Neural-network predictions for real and hypothetical materials (not calculations).

ML-DFT (r2SCAN) run on NdBi2O4Br (P4/mmm) (remark: without LO-TO splitting) finished: highest optical phonon frequency at Γ = 518 cm^-1
ML-hybrid DFT (HSE06) run on CaSbF6 (R-3) finished: estimated E_gap = 1.48 eV
ML-r2SCAN+rVV10 with HSE06 band edges run on titanium aluminide (101)/potassium bromide (110) (rock salt structure) stack finished: electron Schottky barrier = 1.38 eV
ML-r2SCAN+rVV10 run on Zn2SrAs2 (P-3m1) (remark: without LO-TO splitting) finished: highest optical phonon frequency at Γ = 200 cm^-1
ML-DFT (r2SCAN) run on germanium(100) covered by platinum monogermanide finished: specific interface energy γi = 0.75 J m⁻²
ML-r2SCAN+rVV10 run on amorphous Si30Y26Al24B20 oxide (remark: a learned potential made the glass) finished: energy of formation = -3.19 eV atom⁻¹
ML-DFT (r2SCAN) run on U2TaS6 (P21/c) finished: Drude plasma frequency = 0.51 eV
ML-r2SCAN with HSE06 band edges run on ZnBeSi2P4 (I-4), As substituting for Si, Δμ at the growth limit of lowest defect ΔHf (remark: further charges may be stable) finished: formation energy (EF = Eg/2) = 0.90 eV
ML-r2SCAN+rVV10 run on Re(0001) on VSi-ended V3Si(001) (A15 structure) (remark: this method failed a lab check) finished: separation work = 4.98 J m⁻²
ML-r2SCAN+rVV10 run on Bi5Zr3Rb (P6/mmm), (0001) surface plane finished: work function φ = 2.35 eV
ML-DFT (r2SCAN) run on Hf5Sc3N8 (R-3m) finished: bulk modulus = 258 GPa
ML-DFT (r2SCAN) run on Rh4Co3In3Mg2 (P63/mmc) finished: Drude plasma frequency = 3.24 eV